These calculated values have been blurred a little, so none is exact

Formula  Symmetry  System  Functional  Remark  Result
GaN  -  In–Mg complex (In(Ga)–Mg(Ga))  approximate HSE06 hybrid DFT  -  pair binding energy (In(Ga)^{0} + Mg(Ga)^{-} → (In(Ga)-Mg(Ga))^{-}, energy released on pairing) 0.01 eV
monoclinic Ga2O3  -  Ca–Li complex (Ca(Ga)–Li(Ga))  approximate HSE06 hybrid DFT  -  pair binding energy (Ca(Ga)^{-} + Li(Ga)^{2-} → (Ca(Ga)-Li(Ga))^{3-}, energy released on pairing) -1.07 eV
4H-CSi  -  As–C complex (As(Si)–C(i))  approximate HSE06 hybrid DFT  -  (+/0) CTL above the VBM 1.93 eV
monoclinic HfO2  P21/c  Mg on Hf's site next to Sc on Hf's site  approximate HSE06 hybrid DFT  the host may rearrange around Mg_Hf(+1)  pair binding energy (Mg(Hf)^{+} + Sc(Hf)^{-} → (Mg(Hf)-Sc(Hf))^{0}, energy released on pairing) 0.5 eV
Si  -  As–N complex (As(Si)–N(i))  approximate HSE06 hybrid DFT  -  pair binding energy (neutral defects, energy released on pairing) 1.25 eV
HfO4Zr  Pc  La–Y complex (La(Zr)–Y(Hf)), an ordered alloy  approximate HSE06 hybrid DFT  the host may rearrange around La_Zr–Y_Hf(+2); the host may rearrange around La_Zr(+1); the host may rearrange around Y_Hf(+1)  pair binding energy (La(Zr)^{+} + Y(Hf)^{+} → (La(Zr)-Y(Hf))^{2+}, energy released on pairing) 0.72 eV
α-Al2O3  -  Hf–Hf complex (Hf(Al)–Hf(Al))  approximate HSE06 hybrid DFT  -  (+/0) CTL above the VBM 6.49 eV
m-O2Zr  -  Ga–N complex (Ga(Zr)–N(O))  approximate HSE06 hybrid DFT  -  pair binding energy (neutral defects, energy released on pairing) 2.3 eV